ML-r2SCAN meta-GGA predicts that Li5S8Zr3 in R-3m has a formation energy per atom of -1.73 eV per atom.

ML-r2SCAN meta-GGA gives NaNpO8Te2 in P-1 a formation energy per atom of -1.84 eV per atom.